Estimated by a model fitted to DFT

P4132 Ta3Al2C(110) on P42/mnm MoO2(001)
functional: ML-r²SCAN+rVV10
ideal work of separation: 3.21 J/m²

cubic Rb2PtCl6(100) grown on rhombohedral Sr2NI(0001)
functional: ML-r²SCAN+rVV10
ideal work of separation: 0.3 J/m²

Pm-3m NiAl(111) on Fm-3m SrF2(111)
functional: ML-r²SCAN+rVV10
remark: this method failed a lab check: work of separation
ideal work of separation: 1.28 J/m²

cubic Au(100) grown on orthorhombic SrNbO3(101)
functional: ML-r²SCAN+rVV10
ideal work of separation: 2.03 J/m²